ML-DFT-r2SCAN predicts that RbZrTiN₃ [Cmcm, no. 63] has a CBM effective mass of 0.44 m_0.
ML-DFT-HSE06 gives Y(OH)₃ [P6₃/m, no. 176] an electronic contribution to the dielectric constant of 2.97.
ML-DFT-r2SCAN gives the (100) surface plane of LiTl₂HoF₆ [Fm3̄m, no. 225] a surface formation energy of 0.31 J m-2.
ML-r2SCAN+rVV10 with HSE06 band edges predicts that a film of R3̄m GST124(0001) on C2/c yttrium orthosilicate (101̄) has a band offset VBM(GeSb₂Te₄) − VBM(Y₂SiO₅) of 3.16 eV.
ML-DFT-r2SCAN gives Mg₂PbCl [P4/nmm, no. 129] an E_form of -0.73 eV per atom.
ML-DFT-HSE06 gives C₄H₁₀CaN₂O₁₀ [C2/c, no. 15] a predicted Eg of 5.33 eV.
ML-r2SCAN+rVV10 with HSE06 band edges gives a film of Fm3̄m lead sulfide (100) on P3₁21 tellurium(101̄0) a band offset VBM(PbS) − VBM(Te) of 0.13 eV.
an ML model of the study of adsorption in HSE06+D4 (starting from r2SCAN's structures) gives the (102) surface plane of Al₂BiN [I4̄2d, no. 122] a ΔE_F* (HSE06+D4) of -1.98 eV.
ML-r2SCAN+rVV10 with HSE06 band edges predicts that the hafnium(0001)/monolayer WSi₂N₄ junction (remark: this method failed a lab check) has an n-type barrier height of 0.80 eV.
ML-DFT-r2SCAN predicts that amorphous ZrMgY (atomic ratio Zr:Mg:Y = 74:19:7) (remark: a learned potential made the glass; the modulus is about 15% above a fully relaxed glass's) has an E of 60 GPa.
ML-r2SCAN+rVV10 gives K2AcPmSe4 [P2/m] an effective mass (holes) of 1.05 m_0.
ML-DFT-HSE06 gives the (110) surface plane of CoGaCrO₄ [P4₁22, no. 91] (from the bulk band edges) an ionisation energy of 6.21 eV.